Approximate values: calculated results with some random noise added.

In the approximate r2SCAN+rVV10 with HSE06 band edges description of the YCuS₂(100) [Pnma]/InP(110) [F-43m] heterojunction, the valence-band offset (YCuS₂ minus InP) is about -0.98 eV.
When vacancy-mediated F diffusion on the O sublattice in zirconia (ZrO₂) (P2₁/c, monoclinic, +1 charge state) is treated with approximate DFT-r2SCAN, the maximum saddle-point energy of jumps in which the solute moves is 1.91 eV.
According to approximate DFT-r2SCAN, the trap level E_t − E_v (+2/+1) for the vacancy-Zn pair (Vac_O–Zn_Sn) in rutile tin dioxide equals about 0.0 eV.
The partitioning energy (bulk Si₀.₅Ge₀.₅ minus bulk Si) for lead substituted for germanium or silicon at the interface of Si₀.₅Ge₀.₅ grown on Si(111) (1.95×10¹⁴ per cm²) (remark: the alloy is an ordered stand-in), according to approximate DFT-HSE06, is about 0.12 eV.
Property: conduction-band offset (InP minus CdSe); system: the InP(111)B [F-43m]/CdSe(10-10) [P6₃mc] heterojunction; approximate r2SCAN+rVV10 with HSE06 band edges value: 0.2 eV.
Method: approximate DFT-HSE06; property: binding energy of the complex (energy cost of separating the pair) for Ge_Si⁰ + Cᵢ⁰ → (Ge_Si–Cᵢ)⁰; structure: the C-Ge pair (Cᵢ–Ge_Si) in silicon (Si); value: -0.22 eV.
